Estimated by a model fitted to DFT

Pm-3m Pd3Sn(100)/F-43m ScNiSb(100) stack
functional: surrogate r2SCAN+rVV10
remark: this method failed a lab check: work of separation
ideal work of separation: 3.3 J/m²

F-43m GaP(100)/Pnma YScO3(100) stack
functional: surrogate r2SCAN+rVV10
ideal work of separation: 1.1 J/m²

I41/a BaAu2O4(100)/Pmn21 Cu3PSe4(110) stack
functional: surrogate r2SCAN+rVV10
ideal work of separation: 1.4 J/m²

R-3m Bi(01-12)/Pm-3m NbO(100) stack
functional: surrogate r2SCAN+rVV10
ideal work of separation: 2.3 J/m²